Predictions of a model fitted to DFT for real and hypothetical materials (not simulated directly):

Calculations on Ti2AuIn (space group P-1) with ML-r²SCAN yield a resistivity–mean free path product (ρλ) of 20.1 ×10⁻¹⁶ Ω m².
With ML-r²SCAN, we obtain for hexagonal ErRhBi (space group P6_3/mmc) a resistivity–mean free path product (ρλ) of 13.7 ×10⁻¹⁶ Ω m².
With ML-r²SCAN, we obtain for orthorhombic ZrRe2Sb3 (space group Cmcm) a resistivity–mean free path product (ρλ) of 28.7 ×10⁻¹⁶ Ω m².
Calculations on orthorhombic BaYAg2 (space group Pmn2_1) with ML-r²SCAN yield a resistivity–mean free path product (ρλ) of 23.4 ×10⁻¹⁶ Ω m².
With ML-r²SCAN, we obtain for rhombohedral Zr3Fe7Pt2 (space group R-3m) a resistivity–mean free path product (ρλ) of 18.9 ×10⁻¹⁶ Ω m².
Calculations on hexagonal HfTi6Sn4 (space group P-6m2) with ML-r²SCAN yield a resistivity–mean free path product (ρλ) of 29.2 ×10⁻¹⁶ Ω m².
Calculations on rhombohedral Rh3Pd3S8 (space group R-3m) with ML-r²SCAN yield a resistivity–mean free path product (ρλ) of 27.3 ×10⁻¹⁶ Ω m².
With ML-r²SCAN, we obtain for orthorhombic GaYAg2 (space group Pmn2_1) a resistivity–mean free path product (ρλ) of 19.7 ×10⁻¹⁶ Ω m².
Calculations on tetragonal Sr5ZrNb2Ga2Rh (space group P4mm) with ML-r²SCAN yield a resistivity–mean free path product (ρλ) of 35.0 ×10⁻¹⁶ Ω m².
Calculations on tetragonal SeAgS2 (space group P4/mmm) with ML-r2SCAN+rVV10 yield a resistivity–mean free path product (ρλ) of 12.6 ×10⁻¹⁶ Ω m².
With ML-r²SCAN, we obtain for orthorhombic YHg (space group Cmcm) a resistivity–mean free path product (ρλ) of 15.7 ×10⁻¹⁶ Ω m².
Calculations on triclinic CaYZr2Zn2AgAu (space group P1) with ML-r²SCAN yield a resistivity–mean free path product (ρλ) of 25.4 ×10⁻¹⁶ Ω m².